Task: estimate the ML-r2SCAN result for the (110) surface of RhCaSr (Cmce).
Answer: work function φ 2.51 eV

Task: estimate the ML-r2SCAN result for the (101) surface of BiPbTl (Imm2).
Answer: work function φ 3.76 eV

Task: estimate the ML-r2SCAN result for the (10-13) surface of YCo3Fe2 (P-3m1).
Answer: work function φ 3.71 eV

Task: estimate the ML-r2SCAN result for the (10-12) surface of ReUB3 (P6_3/mmc).
Answer: work function φ 4.04 eV